Estimates only: a machine-learned model predicted what each named method would give, and no value below is a calculation or measurement. Some random noise has been added.

Next is Sr on Si's site next to interstitial Zn in zinc-blende SiGe (F-43m, an ordered alloy), where ML-estimated HSE06 puts the pair binding energy (neutral defects, energy released on pairing) at 2.74 eV.
Density functional theory with ML-estimated r2SCAN puts the relaxed separation energy per unit area for the interface between Pd(001) and MoO₂(100) (tugarinovite structure) containing 9.1 atoms/nm² of sulfur (remark: not checked against measurements) at 0.53 J m⁻².
If ML-estimated HSE06 is used for the vacancy-Mo pair (VSn–MoSn) in tetragonal tin monoxide, the resulting association energy (> 0 is attractive) for neutral defects is 1.3 eV.
For reference, the ML-estimated r²SCAN+rVV10 work of separation for a layer of W(110) on a substrate of PtCoO₂(112̄0) (delafossite structure) with an amount of chlorine equivalent to 2/3 ML sandwiched between them (remark: this method has passed no lab check, and failed one on pairs that react) is about 0.6 J m⁻².
We report the ML-estimated HSE06 binding energy (positive if they attract) (between neutral defects) for interstitial Al next to interstitial Nb in diamond-cubic Ge (Fd-3m) as about 1.3 eV.
Density functional theory with ML-estimated r²SCAN+rVV10 puts the impurity-modified work of separation for the Nb(110)/Mo₂C(111) (ζ-Fe2N structure) boundary decorated with 4.1e14 chlorine atoms per square centimetre (remark: this method has passed no lab check, and failed one on pairs that react) at 1.9 J m⁻².
Our ML-estimated r2SCAN estimate of the dopant segregation energy for interstitial sulfur at the ZrSi₂ (C49)/Ge(111) interface (remark: an idealized interface) is -2.4 eV.
In the ML-estimated r2SCAN description of Ta(110) on CaF₂(111) (fluorite structure) with silicon at a coverage of 0.62 ML trapped beneath the film (remark: not checked against measurements), the work of separation (relaxed separated slabs minus the joined interface, per unit area, with the impurity on its preferred side) is about 0.28 J m⁻².
For the Oᵢ–Nbᵢ complex in cubic Y₂O₃, ML-estimated HSE06 gives the binding energy (positive if they attract) (between neutral defects) as 5.69 eV.
System: a complex of hafnium replacing germanium and strontium replacing silicon (HfGe–SrSi) in zinc-blende Si0.5Ge0.5 (an ordered alloy); functional: ML-estimated HSE06; binding energy for neutral defects (isolated defects minus complex): about 2.6 eV.
In this work, the total cluster binding energy for a cluster of two Si and one Sb substituted next to a vacancy in diamond-cubic Ge (Fd-3m) (remark: all defects neutral) at the ML-estimated HSE06 level is 1.98 eV.
Within the ML-estimated r2SCAN approximation, the interfacial segregation energy (energy at the preferred interface site, taking the semiconductor interior as zero) for a single boron interstitial at an interface site in the Sr (fcc)/Si(100) stack (remark: an idealized interface) takes the value -2.8 eV.
Entry for lithium at an interstitial site held at the vacancy-centred MgV cluster in diamond cubic Si (Fd-3m): ML-estimated HSE06 trapping energy (energy released when the neutral cluster binds one more neutral interstitial) = 1.6 eV.
Question: For the arsenic-on-Si substitution in the interfacial region of ScP (relaxed from COD 2310238)/Si(100) (remark: an idealized interface), what is the best-site segregation energy (interface minus semiconductor interior) in ML-estimated r2SCAN? Answer: about 0.14 eV.
According to ML-estimated HSE06, the E_b (> 0 is attractive) for neutral defects for a vacant Zn site adjacent to Li at an interstitial site in cubic zinc sulfide equals 4.7 eV.
